Output of a DFT surrogate for materials that may not exist (not calculations)

[ML-r2SCAN meta-GGA] ordered SrIn1.5Al0.5Pd2 (P-4m2, no. 115): interband contribution to ε2 at 0.75 eV = 52